Properties predicted by machine learning for possibly hypothetical materials (not first-principles results):

1. RhSc2Zn3 (R-3m, no. 166): ML-r²SCAN estimated band gap 0.00 eV
2. B2O16PdS4 (P-1, no. 2): ML-HSE06 optical permittivity ε_opt 2.52